Output of a DFT surrogate for real and hypothetical materials

- orthorhombic HfSi(001)/cubic NdSe(100) interface: ML-r2SCAN+rVV10 (remark: this method failed a lab check) work of separation 1.55 J/m²
- Pm-3m BaSnO3(100) on Pa-3 PtP2(110): ML-r2SCAN+rVV10 (remark: this method failed a lab check) work of separation 1.53 J/m²
- cubic ZrO₂(111)/monoclinic LaNbO₄(110) interface: ML-r2SCAN+rVV10 (remark: this method failed a lab check) work of separation 0.97 J/m²
- P42/ncm AuBr(001) on Pmmn Cu3Al(001), fit 4: ML-r2SCAN+rVV10 (remark: this method failed a lab check) work of separation 0.43 J/m²